Surrogate-model predictions

We ran ML-estimated r2SCAN+rVV10 on the tetragonal TiSb2(110)/cubic Ge(110) interface (remark: this method failed a lab check: work of separation) and found that its work of separation is 1.81 J/m².
When P42/mnm RuO2(110) on I4/mmm Ba2HfS4(001) is calculated with ML-estimated r2SCAN+rVV10 (remark: this method failed a lab check: work of separation), the work of separation is 1 J/m².
We ran ML-estimated r2SCAN+rVV10 on the marcasite-type CuSe2(101)/cubic Ir3Ge7(100) interface and found that its work of separation is 1.1 J/m².
When the fcc Al(111)/orthorhombic antiperovskite Sr3SiO(100) interface is calculated with ML-estimated r2SCAN+rVV10 (remark: this method failed a lab check: work of separation), the work of separation is 1.21 J/m².
When the δ-Ni2Si(100)/orthorhombic NiGe(001) interface is calculated with ML-estimated r2SCAN+rVV10, the work of separation is 3.11 J/m².
When Fm-3m Pd(111) on P63/mmc Hf(0001) is calculated with ML-estimated r2SCAN+rVV10, the work of separation is 5.48 J/m².
We ran ML-estimated r2SCAN+rVV10 on the bcc Nb(111)/trigonal CaI2(0001) interface (remark: this method failed a lab check: work of separation) and found that its work of separation is 0.66 J/m².
We ran ML-estimated r2SCAN+rVV10 on the cubic CoSi2(111)/orthorhombic Y3TaO7(110) interface (remark: this method failed a lab check: work of separation) and found that its work of separation is 2.14 J/m².
We ran ML-estimated r2SCAN+rVV10 on the cubic FeNi3(111)/hexagonal WC(11-20) interface and found that its work of separation is 4.29 J/m².
We ran ML-estimated r2SCAN+rVV10 on the tetragonal TiAlN2(110) [rock salt (100)]/SiC(110) [F-43m] interface (remark: this method failed a lab check: work of separation) and found that its work of separation is 2.01 J/m².
When the cubic ScF3(100)/tetragonal AgIn5Se8(001) interface is calculated with ML-estimated r2SCAN+rVV10, the work of separation is 0.32 J/m².
We ran ML-estimated r2SCAN+rVV10 on P-3m1 CaCd2As2(0001) on Fm-3m ThO2(111) and found that its work of separation is 0.53 J/m².